Compound, Functional, Remark, Estimated Tauc optical gap [eV]
"melt-quenched amorphous AlMgBSiOxNy (Al:Mg:B:Si = 61:15:15:9, O:N = 66:34)", ML-r2SCAN with HSE06's shift, a learned potential made the glass; this method failed a lab check, 4.79
melt-quenched amorphous In0.1P0.48Se0.18S0.24, ML-r2SCAN with HSE06's shift, a learned potential made the glass; this method failed a lab check, 1.72
melt-quenched amorphous W0.07As0.13S0.8, ML-r2SCAN with HSE06's shift, a learned potential made the glass; this method failed a lab check, 1.93
melt-quenched amorphous Al0.39Sb0.09Te0.1S0.42, ML-r2SCAN with HSE06's shift, a learned potential made the glass; this method failed a lab check, 1.84